| Crystal | Symmetry | Method | Lowest direct band-to-band transition energy minus band gap in DD-r2SCANH [eV] |
|---|---|---|---|
| K2NaGa16Cu15O34 | C2/m | ML-DD-r2SCANH with spin-orbit coupling | 0.379 |